Machine-learning estimates, not calculations

When SrTiO3(110) with an Ac(110) overlayer is calculated with surrogate r2SCAN+rVV10 (remark: this method failed a lab check: work of separation), the work of separation is 1.8 J/m².